Estimated by a model fitted to DFT

R-3 ZnPdF6(0001)/P2_12_12_1 As2O5(101) interface by ML-predicted r2SCAN+rVV10 -> work of separation 0.46 J/m²
Pnma LaYO3(001) on F-43m CdS(110) by ML-predicted r2SCAN+rVV10 -> work of separation 1.02 J/m²
P2_13 PdGa(111)/Pm-3n V3Sn(111) interface by ML-predicted r2SCAN+rVV10 -> work of separation 4.3 J/m²
Fd-3m YPt2(111)/Cmcm Pd3Te2(010) interface by ML-predicted r2SCAN+rVV10 -> work of separation 2.99 J/m²
La(001) on Ta2C(01−11) (anti-CdI2 structure) by ML-predicted r2SCAN+rVV10 (remark: this method has passed no lab check, and failed one on pairs that react) -> work of separation 2.55 J/m²
P63/mmc AlTi4N3(0001) on P-3m1 MgBe2N2(0001) by ML-predicted r2SCAN+rVV10 (remark: this method failed a lab check: work of separation) -> work of separation 3.61 J/m²
Pm-3m PaIr3(100)/Fm-3m KH(110) interface by ML-predicted r2SCAN+rVV10 (remark: this method failed a lab check: work of separation) -> work of separation 1.71 J/m²
P4/mbm Hf3Ge2(111)/C2/m Ni3Sn4(100) interface by ML-predicted r2SCAN+rVV10 -> work of separation 3.24 J/m²
Cu3Au(111) on MoO2(010) (tugarinovite structure) by ML-predicted r2SCAN+rVV10 (remark: this method has passed no lab check, and failed one on pairs that react) -> work of separation 1.09 J/m²
P-62m TaN(11-20) on Fm-3m YSe(100) by ML-predicted r2SCAN+rVV10 -> work of separation 2.65 J/m²
Al(001)/B-terminated Ta2B(001) interface by ML-predicted r2SCAN+rVV10 (remark: this method has passed no lab check, and failed one on pairs that react) -> work of separation 3.43 J/m²
Fm-3m Ir(100) on Pm-3m HoHg(100) by ML-predicted r2SCAN+rVV10 -> work of separation 4.85 J/m²
Cmce CoGe2(201)/R-3m Ba3As2O8(01-12) interface by ML-predicted r2SCAN+rVV10 (remark: this method failed a lab check: work of separation) -> work of separation 0.59 J/m²
Fm-3m NdS(100)/I4/mcm Ni2B(101) interface by ML-predicted r2SCAN+rVV10 -> work of separation 2.48 J/m²
Pm-3m ScPt3(100) on Fm-3m Ag(111) by ML-predicted r2SCAN+rVV10 -> work of separation 2.86 J/m²
P6_3/mmc InSe(0001)/R-3m BaSiF6(11-20) interface by ML-predicted r2SCAN+rVV10 -> work of separation 0.2 J/m²
Pm-3m ScPt3(100)/P4/nmm SrTiN2(001) interface by ML-predicted r2SCAN+rVV10 (remark: this method failed a lab check: work of separation) -> work of separation 2.13 J/m²
Pnnm OsP2(101) on Fm-3m SrF2(110) by ML-predicted r2SCAN+rVV10 -> work of separation 0.42 J/m²
P4_2/mnm CrO2(100)/P6_3/mmc NbSe2(0001) interface by ML-predicted r2SCAN+rVV10 -> work of separation 0.73 J/m²
P-6m2 TaN(10-11)/Pnma BaBr2(101) interface by ML-predicted r2SCAN+rVV10 (remark: this method failed a lab check: work of separation) -> work of separation 0.9 J/m²
Fd-3m HfMo2(110)/R-3m Sr3V2O8(01-12) interface by ML-predicted r2SCAN+rVV10 (remark: this method failed a lab check: work of separation) -> work of separation 1.81 J/m²
P6/mmm CoSn(20-21) on P63/mmc Os(0001) by ML-predicted r2SCAN+rVV10 -> work of separation 3.98 J/m²
Pm-3m ScPt3(100)/I4/mcm CsN3(100) interface by ML-predicted r2SCAN+rVV10 (remark: this method failed a lab check: work of separation) -> work of separation 0.88 J/m²
Pm-3m TlBr(110) on I4mm Pb2ZrTiO6(110) [perovskite (100)] by ML-predicted r2SCAN+rVV10 -> work of separation 0.67 J/m²